Machine-learning estimates, not calculations

When the Pd2B(110)/BiNbO4(010) interface is calculated with ML-predicted r2SCAN+rVV10 (remark: this method failed a lab check: work of separation), the W_sep is 0.83 J/m^2.
We ran ML-predicted r2SCAN+rVV10 on the ZrTe(11-20)/Ti(0001) interface and found that its W_sep is 2.72 J/m^2.
When I4/mmm KAgO(101) on P-31m SrSb2O6(10-11) is calculated with ML-predicted r2SCAN+rVV10, the W_sep is 0.89 J/m^2.
We ran ML-predicted r2SCAN+rVV10 on the Li(110)/SrMoO4(001) interface (remark: this method failed a lab check: a work of adhesion's change between two substrates) and found that its W_sep is 1.23 J/m^2.
When the LiTl(111)/Os(10-11) interface is calculated with ML-predicted r2SCAN+rVV10, the W_sep is 3.09 J/m^2.
We ran ML-predicted r2SCAN+rVV10 on P63mc MoN(10-11) on Fd-3m PrPt2(110) and found that its W_sep is 3.23 J/m^2.
We ran ML-predicted r2SCAN+rVV10 on P-4m2 Si3Ge(210) [diamond structure (310)] on I4mm Pb2ZrTiO6(100) [perovskite (110)] and found that its W_sep is 2.15 J/m^2.
When the Li(110)/TiN(001) interface is calculated with ML-predicted r2SCAN+rVV10 (remark: this method has passed no lab check, and failed one on pairs that react), the W_sep is 1.48 J/m^2.